Machine-learning estimates, not calculations

* α-GaF3 (01-12) covered by cubic FeRh (110): surrogate r2SCAN+rVV10 (remark: this method failed a lab check: work of separation) work of separation 0.85 J/m²
* P63/mmc Ru(0001) on R-3m AgScO2(11-20): surrogate r2SCAN+rVV10 (remark: this method failed a lab check: work of separation) work of separation 1.68 J/m²